Estimates for ideal, clean interfaces

## cubic YP(100) deposited on orthorhombic InGaN$_{2}$(010) [wurtzite (10-10)]
ML-r2SCAN+rVV10 results
remark: this method failed a lab check: work of separation
W$_{sep}$: 1.35 J/m2

## hexagonal Si$_{3}$N$_{4}$(10-10) deposited on cubic RuGe(110)
ML-r2SCAN+rVV10 results
W$_{sep}$: 1.93 J/m2

## F-43m CdS(111)A on P-3m1 Ge2As2Te5(0001)
ML-r2SCAN+rVV10 results
W$_{sep}$: 0.32 J/m2

## hexagonal InN(10-10) deposited on orthorhombic SrCO$_{3}$(001)
ML-r2SCAN+rVV10 results
W$_{sep}$: 0.98 J/m2

## cubic YPt$_{2}$(100) deposited on tetragonal ZnAl$_{2}$Se$_{4}$(100)
ML-r2SCAN+rVV10 results
remark: this method failed a lab check: work of separation
W$_{sep}$: 1.23 J/m2

## Fd-3m LaNi2(111) on R-3m Ti5Al2C3(0001)
ML-r2SCAN+rVV10 results
W$_{sep}$: 2.93 J/m2

## cubic MgCu$_{2}$(100) deposited on orthorhombic Zr$_{3}$AlN(021)
ML-r2SCAN+rVV10 results
W$_{sep}$: 2.97 J/m2

## tetragonal Ni$_{2}$B(110) deposited on tetragonal TaO$_{2}$(110)
ML-r2SCAN+rVV10 results
W$_{sep}$: 2.29 J/m2

## I222 Ag2BaSnSe4(010) on Fm-3m PbS(111)
ML-r2SCAN+rVV10 results
W$_{sep}$: 0.38 J/m2

## cubic Au(111) deposited on orthorhombic HfGe$_{2}$(010)
ML-r2SCAN+rVV10 results
W$_{sep}$: 2.63 J/m2

## trigonal Sc$_{2}$C(0001) deposited on cubic CuBr(110)
ML-r2SCAN+rVV10 results
remark: this method failed a lab check: work of separation
W$_{sep}$: 2.17 J/m2

## tetragonal WSi$_{2}$(001) deposited on hexagonal ThNi$_{2}$(10-11)
ML-r2SCAN+rVV10 results
W$_{sep}$: 3.51 J/m2

## Fm-3m TbTe(100) on Fd-3m ScNi2(111)
ML-r2SCAN+rVV10 results
W$_{sep}$: 2.07 J/m2

## hexagonal VB$_{2}$(10-12) deposited on cubic Y$_{2}$C$_{3}$(100)
ML-r2SCAN+rVV10 results
W$_{sep}$: 3.53 J/m2

## cubic Pd(111) deposited on cubic Nb(110)
ML-r2SCAN+rVV10 results
W$_{sep}$: 5.04 J/m2

## orthorhombic La$_{2}$TiO$_{5}$(001) deposited on tetragonal WO$_{3}$(001)
ML-r2SCAN+rVV10 results
W$_{sep}$: 0.64 J/m2